Surrogate-model predictions

theta-aluminum oxide, barium-on-aluminum substitution neighboring a zinc-on-aluminum substitution
functional: ML-predicted HSE06
remark: shallow levels aren't counted
(0/1-) level's depth below the conduction band minimum: 4.98 eV

4H-silicon carbide [P63mc], migration of the copper interstitial, 2+ charge state
functional: surrogate HSE06
migration barrier: 1.72 eV